Estimated by a model fitted to DFT

| compound | space group | case | functional | remark | result |
|---|---|---|---|---|---|
| wurtzite ZnO | P63mc | In on Zn's site next to P on O's site | ML-estimated HSE06 | - | binding energy (In_Zn^{+1} + P_O^{-1} -> (In_Zn-P_O)^{0}, positive = bound) 0.8 eV |
| c-Si | - | aluminum-sodium pair (Al_Si–Na_i) | surrogate HSE06 | - | binding energy (EF at the VBM, positive = bound) 0.57 eV |
| CuAu-I ordered In0.5Ga0.5As | - | scandium-tin pair (Sc_Ga–Sn_In), an ordered alloy | surrogate HSE06 | - | binding energy (neutral defects, positive = bound) 0 eV |
| monoclinic HfO2 | P21/c | Li on Hf's site next to interstitial Cu | estimated HSE06 | - | binding energy (Li_Hf^{-3} + Cu_i^{+2} -> (Li_Hf-Cu_i)^{-1}, positive = bound) 2.9 eV |
| monoclinic Ga2O3 | - | iron-molybdenum pair (Fe_Ga–Mo_Ga) | ML-HSE06 | - | binding energy (Fe_Ga^{0} + Mo_Ga^{+2} -> (Fe_Ga-Mo_Ga)^{+2}, positive = bound) 0.09 eV |
| zinc blende ZnS | - | arsenic-titanium pair (As_S–Ti_Zn) | estimated HSE06 | - | binding energy (EF at the VBM, positive = bound) 0.09 eV |
| cassiterite (SnO2) | - | aluminum-molybdenum pair (Al_Sn–Mo_Sn) | ML-HSE06 | - | binding energy (Al_Sn^{-1} + Mo_Sn^{+2} -> (Al_Sn-Mo_Sn)^{+1}, positive = bound) 1.04 eV |
| rutile GeO2 | - | carbon-carbon pair (C_O–C_O) | ML-HSE06 | shallow levels aren't counted | (+6/+5) transition level below the conduction band 3.38 eV |
| ordered crystalline InGaZnO4 | - | migration of the cobalt interstitial, q = +1 | ML-estimated r2SCAN | - | migration barrier 0.62 eV |
| monoclinic ZrO2 | P21/c | tantalum-nitrogen pair (Ta_Zr–N_i) | ML-HSE06 | - | binding energy (EF at the CBM, positive = bound) 0.35 eV |
| zinc blende BAs | - | migration of the germanium interstitial, q = +2 | ML-HSE06 | - | migration barrier 1.96 eV |
| tungstenite (WS2) | P63/mmc | chlorine-chromium pair (Cl_S–Cr_i) | surrogate HSE06 | - | binding energy (Cl_S^{+1} + Cr_i^{+1} -> (Cl_S-Cr_i)^{+2}, positive = bound) -0.31 eV |
| hexagonal La2O3 | - | aluminum-carbon pair (Al_La–C_O) | surrogate HSE06 | shallow levels aren't counted | (+2/0) transition level above the valence band 3.28 eV |
| cubic Sc2O3 | Ia-3 | lutetium-iron pair (Lu_Sc–Fe_i) | ML-predicted HSE06 | - | binding energy (neutral defects, positive = bound) 0.13 eV |
| NiSi2 | Fm-3m | Sn migration by the vacancy mechanism, fluorite-type, on Ni's site, paired with a vacancy of Ni | ML-estimated r2SCAN | - | migration barrier 3.49 eV |
| alpha-quartz SiO2 | - | carbon-selenium pair (C_Si–Se_O) | surrogate HSE06 | - | binding energy (C_Si^{+1} + Se_O^{+1} -> (C_Si-Se_O)^{+2}, positive = bound) 2.02 eV |
| rock salt MgO | - | migration of the phosphorus interstitial, q = +1 | estimated r2SCAN | - | migration barrier 1.59 eV |
| ZnTe | F-43m | H migration by the interstitial mechanism, zinc-blende, charge -1 | ML-estimated HSE06 | - | migration barrier 0.87 eV |
| wurtzite AlN | - | germanium-manganese pair (Ge_Al–Mn_Al) | ML-predicted HSE06 | shallow levels aren't counted | (+2/+1) double donor level above the valence band 0.8 eV |
| ordered Hf0.5Zr0.5O2 | Pc | indium-carbon pair (In_Zr–C_i), an ordered alloy | ML-estimated HSE06 | shallow levels aren't counted | (-4/-5) transition level above the valence band 5.52 eV |
| 4H-SiC | P63mc | hydrogen-sodium pair (H_i–Na_i) | ML-predicted HSE06 | - | binding energy (H_i^{+1} + Na_i^{+1} -> (H_i-Na_i)^{+2}, positive = bound) -0.08 eV |
| HfSiO4 | I41/amd | Ga on Hf's site next to Ga on Hf's site | ML-HSE06 | shallow levels aren't counted | (-2/-4) transition level above the valence band 6.8 eV |
| cubic InP | F-43m | fluorine-selenium pair (F_P–Se_P) | estimated HSE06 | - | binding energy (neutral defects, positive = bound) 0.48 eV |
| tetragonal SnO | - | migration of the chromium interstitial, q = 0 | surrogate r2SCAN | - | migration barrier 0.91 eV |